All results below come from a machine-learned surrogate that estimates what the named method would give; none is a calculation or measurement. Some random noise has been added.

Result for a single aluminum interstitial where a-Y2O3 meets SiGe(001) (remark: an idealized interface; a learned potential made the glass), ML-predicted r²SCAN level, energy of segregation (dopant at the optimal interface site minus dopant in the semiconductor): -3.57 eV.
The ML-predicted r2SCAN+rVV10 result for the relaxed work of separation of the Pd(001)-on-CaO(001) interface carrying an amount of titanium equivalent to 1/4 ML (remark: this method failed a lab check: a work of adhesion's change between two substrates) is 1.7 J/m2.
What does ML-predicted r²SCAN give for the relaxed adhesion energy (work per area to split the interface, minimized over which surface keeps the impurity) of TiN(001) deposited over sulfur impurities at 4.4e14 cm⁻² on ZnTiO3(10-14) (remark: not checked against measurements)? 0.16 J/m2.
ML-predicted r²SCAN | the Pd(111)-on-Mo2C(111) interface carrying 0.13 ML of manganese (remark: not checked against measurements) | work of separation | 3.60 J/m2
[ML-predicted r2SCAN+rVV10] The separation energy per unit area (after relaxation, impurity kept on the side that minimizes the energy) for the RuAl(110)-on-YF3(001) interface carrying 8.0 atoms/nm² of fluorine (remark: this method failed a lab check: a work of adhesion's change between two substrates) is 0.39 J/m2.
For the H_i defect added to a complex of one vacancy and one P on adjoining lattice sites in Ge, the sequential binding energy (energy with which the preformed neutral cluster holds one further neutral interstitial) at the ML-predicted HSE06 level of theory is 2.1 eV.
According to ML-predicted HSE06, the binding energy (positive if they attract) (between neutral defects) for the vacancy-As pair (V(W)–As(Se)) in 2H-WSe2 equals 0.4 eV.
For reference, the ML-predicted r²SCAN minimum segregation energy (interface minus semiconductor interior, at the most favourable site) for interstitial palladium at the interface that Si(111) forms with Rh2Sn (remark: an idealized interface) is -1.6 eV.
Property: work of separation; system: the In(101)-on-NiSi(011) interface carrying an amount of nitrogen equivalent to 1.09 ML (remark: not checked against measurements); ML-predicted r²SCAN value: 0.95 J/m2.
The work of separation (relaxed separated slabs minus the joined interface, per unit area, with the impurity on its preferred side) that ML-predicted r2SCAN+rVV10 assigns to the interface between Sn(100) and Al-terminated V2AlC(0001) containing nitrogen at a dose of 7.8e14 cm^-2 (remark: this method has passed no lab check, and failed one on pairs that react) is 0.73 J/m2.
The ML-predicted HSE06 number for the pairing energy for neutral defects (positive means attraction) of interstitial Au next to interstitial Co in hexagonal La2O3 (P-3m1) is 3.77 eV.
Entry for the Ag(001)/tetragonal zirconia-structured ZrO2(101) interface after the addition of 9.5e14 boron atoms per square centimetre (remark: this method failed a lab check: a work of adhesion's change between two substrates): ML-predicted r2SCAN+rVV10 relaxed separation work (lower of the values for leaving the impurity on the film or on the substrate) = 1.0 J/m2.
For the total binding energy (neutral cluster relative to all its separate neutral parts, positive if bound) of a vacant site bordered by one In and two Bi in substitutional positions in Ge, ML-predicted HSE06 yields 4.0 eV.
According to ML-predicted r2SCAN+rVV10, the relaxed work of separation for the Co(0001)-on-N-terminated MoN(11-20) interface carrying an amount of chlorine equivalent to 0.43 ML (remark: this method has passed no lab check, and failed one on pairs that react) equals 0.7 J/m2.
